Q: What does ML-DFT-r2SCAN give for VTa3Ni4 (I4/mmm)?
A: The formation energy is -0.17 eV/atom.

Task: estimate the ML-DFT-r2SCAN result for the (20-1) surface of Ni1 S6 V2 (P2_1/c, no. 14).
Answer: surface energy 0.16 J/m2

Task: estimate the ML-r2SCAN+rVV10 result for an Os(0001) coating on Mg-terminated KMgF3(001) (remark: this method failed a lab check).
Answer: work of separation 0.56 J/m²

Task: estimate the ML-r2SCAN+U and HSE06 result for Cr1 F8 H2 Tl2 (I4_1/a, no. 88).
Answer: static dielectric constant 12.1

Task: estimate the ML-r2SCAN+rVV10 result for CdCo3S4 (P-43m).
Answer: hole mass 2.49 m_e

Task: estimate the ML-DFT-r2SCAN result for the (201) surface of Ni2 Rh1 Si1 (P4/mbm, no. 127).
Answer: adsorption energy of H by r2SCAN -0.80 eV

Task: estimate the ML-DFT-r2SCAN result for Ni12CuGe3 (P4/mmm).
Answer: plasma frequency 2.52 eV

Task: estimate the ML-r2SCAN+rVV10 result for ML WSi2N4 on an Au(100) electrode.
Answer: unrelaxed work of separation 0.50 J/m²

Q: What does ML-DFT-r2SCAN give for the dilute limit of P doping in Al (I4/mmm, no. 139)?
A: The heat of solution from its element is 0.60 eV.

Task: estimate the ML-DFT-r2SCAN result for a V3Pd contact on AlSb(110).
Answer: interface energy 0.61 J/m²

Task: estimate the ML-DFT-HSE06 result for As4 Ca1 Co3 O12 (P1, no. 1).
Answer: electronic permittivity 3.48

Task: estimate the ML-DFT-HSE06 result for Cu3 Mg2 O6 Sb1 (P6_3/mcm, no. 193).
Answer: electronic permittivity 4.16